Rough figures, taken from calculations and perturbed at random.

The binding energy Eb (positive if bound) for Fermi level at the valence band maximum obtained with approximate hybrid DFT (HSE06) for a Si(Zn)-Cl(O) pair in wurtzite zinc(II) oxide (P63mc) is -1.21 eV.
For F on O's site next to a vacancy of O in monoclinic HfO2 (P21/c), the approximate DFT (r2SCAN) relative energy of the most stable configuration found at 4.76 Å separation (q = +3, closest pair set to zero) is 0.0 eV.
In the case of an Al0.5In0.5As/Al0.6875Ga0.3125As0.5625Sb0.4375 heterostructure grown on InP(110), the valence band discontinuity ΔEv (positive if higher in In0.5Al0.5As) from approximate HSE06 + SOC is about -0.6 eV.
Turning to substitutional As on Si site 2 (1 Ti and 4 Si neighbors) in layer 2 of the a-Ti0.50Si0.50/Si interface (sample 26), the approximate r2SCAN (VASP, relaxed) bulk-to-site segregation energy amounts to about -0.5 eV.
Applied to Cl migration by the interstitial mechanism in ZnS (F-43m, zinc-blende, charge +1), approximate hybrid DFT (HSE06) gives the migration barrier in all three dimensions as about 0.75 eV.
The short answer is that the approximate r2SCAN (Ansatz, on VASP's structure, spin orbit: False) electron injection barrier shift for a-Ti0.33Si0.67/Si (contact sample 2, dopant: In_Si, plane 4, site 1, NN: 4 Si) is about 0.45 eV.
The table lists the approximate r2SCAN+rVV10 with HSE06 band edges Ec − EF at the interface for Sc(10-10)/ML WS2 (remark: this method failed a lab check: a barrier's change between two contacts, against spectra) as 1.25 eV.
We consider a N(i)-Hf(Al) pair in wurtzite aluminum nitride (P63mc), for which the approximate hybrid DFT (HSE06) (+/2+) level relative to the valence band maximum is 1.30 eV.
